Calculated results with some random noise added

crystal  space group  case  method  remark  result
4H-SiC  P63mc  N_C-V_Si pair  approximate HSE06  N_C–v_Si can rearrange into a lower defect; v_Si can rearrange into a lower defect  defect-pair binding energy for N_C(+1) + v_Si(-2) → N_C–v_Si(-1) 3.22 eV
θ-Al2O3  -  complex of F substituting for O and the Mg-on-Al substitution at nearest-neighbour separation  approximate HSE06  -  energy gain upon F_O(-1) + Mg_Al(-1) → F_O–Mg_Al(-2) 0.33 eV
c-Si  -  complex of phosphorus replacing a silicon atom and sulfur replacing a silicon atom  approximate HSE06  -  charge-neutral pair binding energy 1.58 eV